Learned estimates of DFT results (not calculations):

amorphous Si81Al19 oxynitride with 67% N was studied in ML-r²SCAN+rVV10 (remark: a learned potential made the glass), where its energy of formation ΔE$_f$ equals -1.7 eV/atom.

amorphous (WO$_3$)$_{0.913}$(La$_2$O$_3$)$_{0.087}$ was studied in ML-DFT-r2SCAN (remark: a learned potential made the glass), where its static relative permittivity equals 11.